Surrogate-model predictions

CuAl(001) (C2/m)/ThRh3(100) (Pm-3m) stack; surrogate r2SCAN+rVV10; work of separation 5.7 J/m²
P-6m2 LiPd(10-10) on P21/m Bi2In4S9(100); surrogate r2SCAN+rVV10 (remark: this method failed a lab check: work of separation); work of separation 1.2 J/m²